| crystal | space group | case | theory | remark | result |
|---|---|---|---|---|---|
| Fm-3m CaF2(111) on F-43m CdS(110) | - | - | ML-r2SCAN+rVV10 | this method failed a lab check | work of interfacial separation 0.44 J m⁻² |
| NiPt | R-3m, rhombohedral | - | ML-GGA-PBEsol | - | intrinsic resistivity at 300 K 4.23 uOhm cm |
| amorphous 58.2TiO₂–24.8Al₂O₃–17Bi₂O₃ (mol%) | - | - | ML-r2SCAN meta-GGA | a learned potential made the glass | DC dielectric constant 20.8 |
| GaHf₂Te₄ | C2/m, monoclinic | neutral vacant Hf site (VHf), Hf-rich | ML-r2SCAN+rVV10 | - | ΔEf 1.83 eV |